Machine-learning estimates (not first-principles results):

| crystal | symmetry | system | method | remark | result |
|---|---|---|---|---|---|
| hexagonal Zr3Al3C5 (0001)/monoclinic Nb2O5 (100) interface | - | - | ML-r2SCAN+rVV10 with HSE06 band edges | this method failed a lab check | n-type Schottky barrier 0.4 eV |
| monoclinic MgInF3 | C2/m, #12 | F(Mg), in the growth environment that most promotes this defect | ML-r2SCAN with HSE06 band edges | further charges may be stable | defect formation energy with EF halfway between the VBM and CBM 1.1 eV |